Values estimated by a neural network for real and hypothetical materials

Be27PoS26 in F-43m, cubic, point defect V_S, growth conditions most conducive to defect formation by ML-r²SCAN with HSE06 band edges (remark: further charges may be stable) -> formation energy with Fermi level in mid gap 2.69 eV
NaCuHfS3 in Cmcm, Na and S on each other's sites, charge: 0 by ML-r²SCAN+rVV10 -> energy to exchange two nearby atoms 4.63 eV
Rb4SiO4 in P21/c by ML-r2SCAN (remark: without LO-TO splitting) -> highest zone-center phonon 888 cm-1
HfTe2/monolayer WSSe (Se side down) contact by ML-r²SCAN+rVV10 -> unrelaxed work of separation 0.27 J/m²
face-centered cubic Pd, isolated Ni solute atom by ML-r2SCAN -> heat of solution from its element 0.03 eV
Ba3Li2O6U in C2/m, monoclinic by ML-r²SCAN+U -> shear modulus 37.7 GPa
orthorhombic La4Ni3O10 in Cmce, orthorhombic by ML-r²SCAN+U -> plasma frequency 1.78 eV
copper containing dissolved yttrium at 900 kelvin by ML-r2SCAN -> free energy of segregation to grain boundaries -1.40 eV